Estimates, from a fitted model

# ML-estimated band gap energy [electron volts]; ML-estimated formation enthalpy [eV/atom]; ML-estimated bulk modulus [gigapascals]
Cs3BiTi3O9 | 3.1 -2.66 51
Sr3Al2N4 | 3.0 -1.22 101
YAgS2 | 2.6 -1.57 61
Sr0.03Cd0.97O | 2.6 -1.37 144
PrBr2.85H0.15 | 4.6 -2.21 28.8
thulium niobate | 4.9 -3.46 177
K2Ho2Zr3O10 | 5.0 -3.53 134
SrGa2As2 | 0.74 -0.76 60